Approximate values from a learned model for materials that may not exist (not simulated directly).

At the ML-r2SCAN with HSE06 band edges level, the Te vacancy in Tl$_{2}$Mg$_{13}$Cd$_{4}$Te$_{18}$ [Pmm2, no. 25] (in the growth regime where the defect forms most readily) (remark: further charges may be stable) shows a defect formation energy at mid-gap of 2.2 eV.